Surrogate-model predictions

formula  space group  case  method  result
α-quartz SiO2  P3_221  lithium–arsenic defect pair (Li_i–As_O)  ML-HSE06  binding energy Eb (As_O^{×} + Li_i^{•} ⇌ (As_O–Li_i)^{•}, energy cost of separating the pair) 0.35 eV
monoclinic HfO2  P21/c  Al on Hf's site next to interstitial Cu  surrogate HSE06  binding energy Eb (Al_Hf′ + Cu_i′ ⇌ (Al_Hf–Cu_i)′′, energy cost of separating the pair) 0.47 eV